Surrogate-model predictions

crystal & functional & ideal work of separation [J m-2] \\
\hline
Pd(111) (Fm$\bar{3}$m)/Y$_4$C$_5$(010) (Pbam) junction & surrogate r²SCAN+rVV10 & 3.75 \\